| Compound | Theory | Remark | ρ [g cm⁻³] |
|---|---|---|---|
| non-crystalline Ge54Sn30Si10Sb6 | ML-r2SCAN+rVV10 | a learned potential made the glass | 5.63 |
| amorphous As48Ge16Te36 | ML-r2SCAN+rVV10 | a learned potential made the glass | 5.17 |
| non-crystalline Al2O3-HfO2-SiO2-Ta2O5 (molar ratio 41.9:32.4:20.6:5.1) | ML-r2SCAN+rVV10 | a learned potential made the glass | 5.12 |
| non-crystalline Ta0.77In0.23O1.91N0.24 | ML-r2SCAN+rVV10 | a learned potential made the glass | 7.86 |
| non-crystalline SiO2-MgO-P2O5 (molar ratio 70.9:23.3:5.8) | ML-r2SCAN+rVV10 | a learned potential made the glass | 2.41 |
| non-crystalline GeO2-B2O3-ZnO (molar ratio 65.5:13:21.5) | ML-r2SCAN+rVV10 | a learned potential made the glass | 3.79 |
| non-crystalline ZrO2-TiO2-SiO2 (molar ratio 50:32:18) | ML-r2SCAN+rVV10 | a learned potential made the glass | 4.42 |
| non-crystalline ZrO2-La2O3-SiO2-Al2O3 (molar ratio 51.9:20.3:21.5:6.3) | ML-r2SCAN+rVV10 | a learned potential made the glass | 5.11 |
| amorphous Ge53Ta47 oxide | ML-r2SCAN+rVV10 | a learned potential made the glass | 5.65 |
| amorphous Si42Ca30Al28 oxide | ML-r2SCAN+rVV10 | a learned potential made the glass | 2.73 |
| non-crystalline Sc2O3-SiO2 (molar ratio 56.2:43.8) | ML-r2SCAN+rVV10 | a learned potential made the glass | 3.41 |
| non-crystalline Te51Zr20Sb17Se12 | ML-r2SCAN+rVV10 | a learned potential made the glass | 5.55 |
| a-Zr85Zn12B3 | ML-r²SCAN | a learned potential made the glass | 6.56 |
| non-crystalline ZnO-La2O3-In2O3 (molar ratio 71.8:21.2:7.1) | ML-r2SCAN+rVV10 | a learned potential made the glass | 6.04 |
| a-Fe67Nb24Ta9 | ML-r²SCAN | a learned potential made the glass | 9.11 |
| non-crystalline As41Te29Ge15Se15 | ML-r2SCAN+rVV10 | a learned potential made the glass | 4.97 |
| non-crystalline Al2O3-MgO-SiO2 (molar ratio 42.9:48.6:8.6) | ML-r2SCAN+rVV10 | a learned potential made the glass | 3.00 |
| non-crystalline La2O3-HfO2-SiO2-ZrO2 (molar ratio 33.3:38.7:14.7:13.3) | ML-r2SCAN+rVV10 | a learned potential made the glass | 6.69 |
| non-crystalline Co70Fe16Te14 | ML-r²SCAN | a learned potential made the glass | 8.39 |
| non-crystalline Se72Sb17Te11 | ML-r2SCAN+rVV10 | a learned potential made the glass | 4.89 |
| non-crystalline SiO2-GeO2-B2O3 (molar ratio 68.4:29.6:2) | ML-r2SCAN+rVV10 | a learned potential made the glass | 2.64 |
| non-crystalline Te91Ta9 | ML-r2SCAN+rVV10 | a learned potential made the glass | 5.89 |
| non-crystalline TiO2-SiO2-BaO-Nb2O5 (molar ratio 66.7:21.5:9.2:2.6) | ML-r2SCAN+rVV10 | a learned potential made the glass | 3.77 |
| amorphous W50Mo50 | ML-r²SCAN | a learned potential made the glass | 14.38 |
| non-crystalline Si0.66Al0.19Ca0.15O0.84N0.61 | ML-r2SCAN+rVV10 | a learned potential made the glass | 2.83 |
| non-crystalline ZnO-SnO2-Ga2O3 (molar ratio 86.5:9.4:4.2) | ML-r2SCAN+rVV10 | a learned potential made the glass | 5.69 |
| non-crystalline SiO2-La2O3-Al2O3 (molar ratio 59.2:28.9:12) | ML-r2SCAN+rVV10 | a learned potential made the glass | 4.37 |
| amorphous Zn50Te28Nb22 oxide | ML-r2SCAN+rVV10 | a learned potential made the glass | 5.35 |
| amorphous Ni75Ga18Si7 oxide | ML-r2SCAN+rVV10 | a learned potential made the glass | 5.22 |
| non-crystalline ZrO2-SiO2-MgO (molar ratio 62:24:14) | ML-r2SCAN+rVV10 | a learned potential made the glass | 4.49 |
| amorphous Al46Hf38Zr16 oxynitride with 28% N | ML-r2SCAN+rVV10 | a learned potential made the glass | 6.48 |
| non-crystalline WO3-Ta2O5-Y2O3 (molar ratio 72.6:24.2:3.2) | ML-r2SCAN+rVV10 | a learned potential made the glass | 6.01 |